Estimates for ideal, clean interfaces

Calculations on potassium(110)/aluminum phosphate (10−12) with ML-estimated r²SCAN+rVV10 (remark: this method failed a lab check: a work of adhesion's change between two substrates) yield a work of separation W_sep of 0.5 J/m2. With ML-estimated r²SCAN+rVV10, we obtain for orthorhombic perovskite gadolinium orthogallate (110) with a rhombohedral Ti5Al2C3(0001) overlayer (remark: this method failed a lab check: work of separation) a work of separation W_sep of 3.3 J/m2. With ML-estimated r²SCAN+rVV10, we obtain for P-3m1 BaMg2Sb2(0001) on Fm-3m LiI(100) a work of separation W_sep of 0.4 J/m2. With ML-estimated r²SCAN+rVV10, we obtain for orthorhombic Pd3Te2(010) with a tetragonal Mn3Ga(001) overlayer a work of separation W_sep of 3.1 J/m2. With ML-estimated r²SCAN+rVV10, we obtain for monoclinic Pd7Se2(001) with a face-centered cubic lead(100) overlayer a work of separation W_sep of 1.9 J/m2. Calculations on P213 RhSi(100) on Pm-3m CuAu3(110) with ML-estimated r²SCAN+rVV10 yield a work of separation W_sep of 2.6 J/m2. Calculations on Fm-3m Au(100) on I4/mmm In(101) with ML-estimated r²SCAN+rVV10 yield a work of separation W_sep of 2 J/m2. With ML-estimated r²SCAN+rVV10, we obtain for cubic tantalum nitride (100) with a monoclinic hafnium tritelluride (001) overlayer a work of separation W_sep of 1.2 J/m2. Calculations on Na(110) on TiB(210) (FeB structure) with ML-estimated r²SCAN+rVV10 (remark: this method has passed no lab check, and failed one on pairs that react) yield a work of separation W_sep of 1.2 J/m2. With ML-estimated r²SCAN+rVV10, we obtain for I4/mcm Ir3Si(110) on Pnma BaCO3(101) (remark: this method failed a lab check: work of separation) a work of separation W_sep of 1.3 J/m2. Calculations on tetragonal AgYTe2(001) with a cubic hafnium dodecaboride (100) overlayer with ML-estimated r²SCAN+rVV10 (remark: this method failed a lab check: work of separation) yield a work of separation W_sep of 1.4 J/m2. With ML-estimated r²SCAN+rVV10, we obtain for Al(001) on MgF2(100) (rutile structure) (remark: this method failed a lab check: a work of adhesion's change between two substrates) a work of separation W_sep of 0.2 J/m2. Calculations on Sc(0001) on AlF3(01−12) (rhombohedral trifluoride structure) with ML-estimated r²SCAN+rVV10 (remark: this method failed a lab check: a work of adhesion's change between two substrates) yield a work of separation W_sep of 1.4 J/m2. Calculations on cubic ZrRh3(111) with a H-phase Ti2AlN(0001) overlayer with ML-estimated r²SCAN+rVV10 yield a work of separation W_sep of 5.2 J/m2. Calculations on P-6m2 LiPd(10-10) on P63/mmc MoSe2(0001) with ML-estimated r²SCAN+rVV10 (remark: this method failed a lab check: work of separation) yield a work of separation W_sep of 1.3 J/m2. Calculations on titanium aluminide (101)/B-terminated ditungsten boride (001) with ML-estimated r²SCAN+rVV10 (remark: this method has passed no lab check, and failed one on pairs that react) yield a work of separation W_sep of 4.4 J/m2. Calculations on cubic lithium bromide (100) with a tantalum nitride (10-10) [P-6m2] overlayer with ML-estimated r²SCAN+rVV10 (remark: this method failed a lab check: work of separation) yield a work of separation W_sep of 0.2 J/m2. With ML-estimated r²SCAN+rVV10, we obtain for cubic iron(111) with a hexagonal Nb3S4(11-20) overlayer a work of separation W_sep of 2.1 J/m2. With ML-estimated r²SCAN+rVV10, we obtain for cubic lanthanum(100) with a cubic lanthanum monosulfide (100) overlayer a work of separation W_sep of 1.2 J/m2. With ML-estimated r²SCAN+rVV10, we obtain for tetragonal Sr4As2O(001) with a hexagonal niobium nitride (10-12) overlayer (remark: this method failed a lab check: work of separation) a work of separation W_sep of 1.8 J/m2. Calculations on tetragonal zinc silicon arsenide (110) with a cubic nickel monoaluminide (110) overlayer with ML-estimated r²SCAN+rVV10 (remark: this method failed a lab check: work of separation) yield a work of separation W_sep of 1.5 J/m2. Calculations on Fm-3m SrF2(111) on P63mc CuI(10-10) with ML-estimated r²SCAN+rVV10 yield a work of separation W_sep of 0.3 J/m2. With ML-estimated r²SCAN+rVV10, we obtain for Im-3m K(110) on P63/mmc Ti2InN(0001) a work of separation W_sep of 0.9 J/m2. Calculations on orthorhombic scandium digermanide (021) with a B2 SmRh(100) overlayer with ML-estimated r²SCAN+rVV10 yield a work of separation W_sep of 3.6 J/m2. Calculations on cobalt aluminide (110)/sodium fluoride (001) with ML-estimated r²SCAN+rVV10 (remark: this method failed a lab check: a work of adhesion's change between two substrates) yield a work of separation W_sep of 0.4 J/m2. Calculations on tetragonal Nb3Si2(100) with a tetragonal molybdenum dioxide (001) overlayer with ML-estimated r²SCAN+rVV10 yield a work of separation W_sep of 3.5 J/m2. With ML-estimated r²SCAN+rVV10, we obtain for bcc chromium(111) with a trigonal Sb2Te(0001) overlayer a work of separation W_sep of 2.5 J/m2. With ML-estimated r²SCAN+rVV10, we obtain for cubic SnF3(111) with a CaFe2O4-type strontium yttrium oxide (100) overlayer a work of separation W_sep of 1.1 J/m2. With ML-estimated r²SCAN+rVV10, we obtain for P-3m1 MgI2(01-11) on F-43m GaAs(110) a work of separation W_sep of 0.3 J/m2. With ML-estimated r²SCAN+rVV10, we obtain for P41212 SiO2(001) on Pm-3m Ca3SnO(100) a work of separation W_sep of 2.6 J/m2. Calculations on monoclinic gallium oxide (100) with a tetragonal barium calcium tungstate (001) overlayer with ML-estimated r²SCAN+rVV10 yield a work of separation W_sep of 1.5 J/m2. Calculations on I41/amd YSi2(001) on P-6m2 MoP(0001) with ML-estimated r²SCAN+rVV10 yield a work of separation W_sep of 4.8 J/m2.